| crystal | symmetry | system | method | remark | result |
|---|---|---|---|---|---|
| copper indium zirconium sulfide CuInZrS3 | P21/m | (012) facet, from the bulk band edges | ML-HSE06 | - | ionization energy 5.3 eV |
| junction between SrZr0.75Sn0.25O3 and LaAl0.5Sc0.5O3 (substrate: KNbO3(001)) | - | - | an ML model of a dielectric-dependent hybrid+SOC | this method failed a lab check | hole barrier from the first layer into the second -0.6 eV |
| Ba2PSbZn | Cmc21 | (021) facet | ML-r2SCAN | - | surface energy 0.5 J/m² |
| non-crystalline Se0.42Sb0.41In0.17 | - | - | ML-r2SCAN+rVV10 | a learned potential made the glass | density 5.7 g/cm³ |
| ZrAs2O7 | P21 | - | ML-HSE06, on the structure from r2SCANh | - | electronic permittivity in HSE06 2.8 |
| junction between SiGe (Ge fraction 0.78125) and SiGe (Ge fraction 0.0625) (substrate: GaP0.75Sb0.25(001)) | - | - | ML-HSE06+SOC | this method failed a lab check | electron barrier from the first layer into the second -0.7 eV |
| non-crystalline silicon aluminum oxynitride (Al/(Si+Al) = 0.45, N/(N+O) = 0.75) | - | - | ML-r2SCAN | a learned potential made the glass | static dielectric constant 9 |
| crystalline PtTa on a-HfSiO4 | - | - | ML-r2SCAN | a learned potential made the glass; this method failed a lab check | effective work function 4.6 eV |
| Au(001) on KCl(001) (rock salt structure) | - | - | ML-r2SCAN+rVV10 with HSE06 band edges | - | electron barrier 3.5 eV |
| rubidium aluminum zirconium chloride RbAlZrCl6 | P1 | - | ML-r2SCAN+rVV10 | - | formation energy -2.0 eV per atom |
| non-crystalline Se0.54Ge0.33Mg0.13 | - | - | ML-r2SCAN with HSE06's shift | a learned potential made the glass; this method failed a lab check | predicted Tauc gap 1.5 eV |
| Pb(111) bonded to Sr-terminated SrZrO3(101) (orthorhombic perovskite type) | - | - | ML-r2SCAN+rVV10 with HSE06 band edges | - | electron barrier 2.2 eV |